Estimates for ideal, clean interfaces

cubic CoGa(110) on a hexagonal NbB2(0001) substrate / surrogate r2SCAN+rVV10 / work of separation 4.67 J m-2
face-centered cubic Rh(100) on a hexagonal MoC(11-20) substrate / surrogate r2SCAN+rVV10 / work of separation 4.92 J m-2
orthorhombic Y3Ge4(001) on a tetragonal Ti5Te4(100) substrate / surrogate r2SCAN+rVV10 / work of separation 0.74 J m-2
P6/mmm ThNi2(0001) on Pnma Ru4Si3(001) / surrogate r2SCAN+rVV10 / work of separation 4.13 J m-2
Ga2O3(11−20) (corundum structure) with an Ir(111) overlayer / surrogate r2SCAN+rVV10 (remark: this method failed a lab check: a work of adhesion's change between two substrates) / work of separation 1.85 J m-2
P63/mmc Ti2GaN(0001) on F-43m ZnS(111)A / surrogate r2SCAN+rVV10 (remark: this method failed a lab check: work of separation) / work of separation 2.72 J m-2
Si2N2O(110) (sinoite structure) with an Au(001) overlayer / surrogate r2SCAN+rVV10 (remark: this method failed its lab check) / work of separation 1.28 J m-2
fcc Cu(100) on a cubic RhSi(100) substrate / surrogate r2SCAN+rVV10 / work of separation 2.92 J m-2
TiSi2(010) (Fddd) on a cubic Ni3Ge(100) substrate / surrogate r2SCAN+rVV10 / work of separation 5.08 J m-2
Ga-terminated Ti2GaC(0001) (211 MAX structure) with an Ir(001) overlayer / surrogate r2SCAN+rVV10 (remark: this method has passed no lab check, and failed one on pairs that react) / work of separation 5.09 J m-2
orthorhombic Ag2GeO3(011) on a cubic perovskite RbCaF3(110) substrate / surrogate r2SCAN+rVV10 / work of separation 0.87 J m-2
tetragonal TaO2(100) on an orthorhombic BaZnOS(110) substrate / surrogate r2SCAN+rVV10 (remark: this method failed a lab check: work of separation) / work of separation 0.81 J m-2
tetragonal Pt2Si(101) on a tetragonal Sr4P2O(001) substrate / surrogate r2SCAN+rVV10 (remark: this method failed a lab check: work of separation) / work of separation 1.6 J m-2
fcc Cu(111) on a cubic CsH(100) substrate / surrogate r2SCAN+rVV10 (remark: this method failed a lab check: work of separation) / work of separation 0.91 J m-2
cubic VN(100) on an orthorhombic Ta5B6(111) substrate / surrogate r2SCAN+rVV10 / work of separation 2.47 J m-2
Fm-3m Al(111) on Pnma TiB(101) / surrogate r2SCAN+rVV10 / work of separation 3.63 J m-2
hexagonal NbAu2(10-10) on a zircon-type YVO4(100) substrate / surrogate r2SCAN+rVV10 (remark: this method failed a lab check: work of separation) / work of separation 1.88 J m-2
Pm-3m ScAl3(110) on Cmcm VB(001) / surrogate r2SCAN+rVV10 / work of separation 3.8 J m-2
monoclinic Ga2O3(100) on a monoclinic V2Se9(110) substrate / surrogate r2SCAN+rVV10 / work of separation 0.24 J m-2
NaCl-type PaN(111) on a hexagonal Ta2AlC(0001) substrate / surrogate r2SCAN+rVV10 / work of separation 4.32 J m-2
B35 CoSn(20-21) on a hexagonal AlB2(10-11) substrate / surrogate r2SCAN+rVV10 / work of separation 2.34 J m-2
hexagonal Tb(0001) on a TiSi2(021) (Cmcm) substrate / surrogate r2SCAN+rVV10 / work of separation 3.36 J m-2
Fm-3m Co(111) on F-43m CdS(111)A / surrogate r2SCAN+rVV10 (remark: this method failed a lab check: work of separation) / work of separation 1.68 J m-2
rhombohedral ZrCl2(0001) on an orthorhombic Ag2SO4(001) substrate / surrogate r2SCAN+rVV10 / work of separation 0.42 J m-2
face-centered cubic Al(100) on a cubic HgF2(110) substrate / surrogate r2SCAN+rVV10 (remark: this method failed a lab check: work of separation) / work of separation 3.74 J m-2
hexagonal NbB2(0001) on a cubic AlP(110) substrate / surrogate r2SCAN+rVV10 (remark: this method failed a lab check: work of separation) / work of separation 3.09 J m-2
cubic MgPd(100) on an orthorhombic LiC(011) substrate / surrogate r2SCAN+rVV10 (remark: this method failed a lab check: work of separation) / work of separation 1.72 J m-2
B35 CoSn(0001) on a hexagonal Cr2AlC(0001) substrate / surrogate r2SCAN+rVV10 / work of separation 4.96 J m-2
tetragonal TiH2(112) on a hexagonal Mo2GaC(0001) substrate / surrogate r2SCAN+rVV10 / work of separation 3.43 J m-2
TiSi2(001) (Fddd) on a cubic SrCl2(111) substrate / surrogate r2SCAN+rVV10 (remark: this method failed a lab check: work of separation) / work of separation 0.88 J m-2
Fm-3m MnO(100) on I4/mmm K2MgH4(001) / surrogate r2SCAN+rVV10 / work of separation 0.53 J m-2
monoclinic TaSe3(001) on a face-centered cubic Au(100) substrate / surrogate r2SCAN+rVV10 / work of separation 1.05 J m-2